Approximate values from a learned model for known or invented materials (not first-principles results).

When amorphous Ta40Ti40Hf20 oxide is calculated with ML-r2SCAN+rVV10 (remark: a learned potential made the glass), the tensile modulus is 110 GPa.